Estimates, from a fitted model

For each compound: ML-estimated bulk modulus K [GPa]; ML-estimated energy of formation [eV/atom]
Ti0.25Cr0.75: 184 -0.05
MnCuO4: 53 -1.02
BiAs0.9Sb0.1: 44.4 -0.03
NiSb2.996Te0.004: 88 -0.17
Al9 Ga2 K3 O24 Ti3: 95 -3.12
MnAg6Te4: 49.2 -0.22
P1 Rh1 Yb1: 143 -1.28
Te2Pd0.96Au0.04: 64 -0.30
Mo0.31W0.69: 300 -0.03
Ge0.2Si0.8O2: 45.6 -2.92
Eu1 F4 Sn1: 40.7 -3.29
Ce1 Ir1 Zn5: 103 -0.42
Cr1 O6 Rb1 Si2: 101 -2.82
Ba2NiGe2O7: 89 -2.40
Ca1 Ge3 Pt3 Se13: 37.4 -0.51
Pb0.75Mn0.25Se: 48.4 -0.55